Estimates for ideal, clean interfaces

Q: What does ML-estimated r²SCAN+rVV10 give for P63/mmc Co(0001) on Fm-3m CsF(110) (remark: this method failed a lab check: work of separation)?
A: The work of separation is 0.38 J m⁻².

Q: What does ML-estimated r²SCAN+rVV10 give for cubic Si(110) on top of cubic CsPbCl3(100)?
A: The work of separation is 0.83 J m⁻².

Task: estimate the ML-estimated r²SCAN+rVV10 result for rhombohedral Sr2NI(11-20) on top of rhombohedral NaErS2(10-11).
Answer: work of separation 0.92 J m⁻²

Task: estimate the ML-estimated r²SCAN+rVV10 result for Pnnm CrB4(001) on P63mc PbI2(0001) (remark: this method failed a lab check: work of separation).
Answer: work of separation 0.63 J m⁻²

Task: estimate the ML-estimated r²SCAN+rVV10 result for B2 PrMg(110) on top of cubic La2Hf2O7(110) (remark: this method failed a lab check: work of separation).
Answer: work of separation 0.89 J m⁻²

Task: estimate the ML-estimated r²SCAN+rVV10 result for Fm-3m Th(100) on R-3m AgScO2(01-12) (remark: this method failed a lab check: work of separation).
Answer: work of separation 2.53 J m⁻²

Q: What does ML-estimated r²SCAN+rVV10 give for P6/mmm TiB2(10-12) on I4/mmm NbPd3(001)?
A: The work of separation is 4.45 J m⁻².

Task: estimate the ML-estimated r²SCAN+rVV10 result for cubic HfRu(110) on top of cubic ScPd3(110).
Answer: work of separation 4.06 J m⁻²

Q: What does ML-estimated r²SCAN+rVV10 give for hexagonal SrPd5(0001) on top of cubic HfPdSn(100) (remark: this method failed a lab check: work of separation)?
A: The work of separation is 3.72 J m⁻².

Q: What does ML-estimated r²SCAN+rVV10 give for tetragonal SrS2(001) on top of tetragonal CdZnTe2(112) [zincblende (110)]?
A: The work of separation is 0.6 J m⁻².

Task: estimate the ML-estimated r²SCAN+rVV10 result for R-3c InF3(10-14) on P21/c ZnAs2(100).
Answer: work of separation 0.93 J m⁻²

Q: What does ML-estimated r²SCAN+rVV10 give for orthorhombic CaAg(010) on top of hexagonal Ti2GaC(0001)?
A: The work of separation is 2.1 J m⁻².

Q: What does ML-estimated r²SCAN+rVV10 give for hexagonal LaGa2(0001) on top of β-TeO3(0001) (remark: this method failed a lab check: work of separation)?
A: The work of separation is 7.09 J m⁻².

Task: estimate the ML-estimated r²SCAN+rVV10 result for P-3m1 Ta2C(01-11) on Ima2 Ca2Ga2O5(010) (remark: this method failed a lab check: work of separation).
Answer: work of separation 2.63 J m⁻²

Q: What does ML-estimated r²SCAN+rVV10 give for NaCl-type LaBi(100) on top of hexagonal Ti(10-10)?
A: The work of separation is 2.07 J m⁻².

Q: What does ML-estimated r²SCAN+rVV10 give for P63/mmc Ti(0001) on F-43m AlAs(111)B (remark: this method failed a lab check: work of separation)?
A: The work of separation is 3.48 J m⁻².

Q: What does ML-estimated r²SCAN+rVV10 give for HfO2(101) (tetragonal zirconia structure) covered by Y(0001) (remark: this method failed a lab check: a work of adhesion's change between two substrates)?
A: The work of separation is 2.13 J m⁻².

Q: What does ML-estimated r²SCAN+rVV10 give for HfSiO4(100) (zircon structure) covered by Sn(100) (remark: this method failed a lab check: a work of adhesion's change between two substrates)?
A: The work of separation is 0.53 J m⁻².

Q: What does ML-estimated r²SCAN+rVV10 give for orthorhombic VB(010) on top of rhombohedral AgInO2(01-12) (remark: this method failed a lab check: work of separation)?
A: The work of separation is 2.73 J m⁻².

Q: What does ML-estimated r²SCAN+rVV10 give for cubic HfB12(111) on top of hexagonal AcCl3(10-10) (remark: this method failed a lab check: work of separation)?
A: The work of separation is 0.49 J m⁻².

Task: estimate the ML-estimated r²SCAN+rVV10 result for rock-salt GdSb(100) on top of tetragonal Ti5Te4(110).
Answer: work of separation 0.96 J m⁻²

Q: What does ML-estimated r²SCAN+rVV10 give for P6/mmm LaZn5(11-21) on Pm-3m ZrRh3(111)?
A: The work of separation is 3.52 J m⁻².

Task: estimate the ML-estimated r²SCAN+rVV10 result for α-Al(100) on top of hexagonal Hf(0001).
Answer: work of separation 3.69 J m⁻²

Q: What does ML-estimated r²SCAN+rVV10 give for I41/amd ScVO4(101) on F-43m AlAs(110)?
A: The work of separation is 0.8 J m⁻².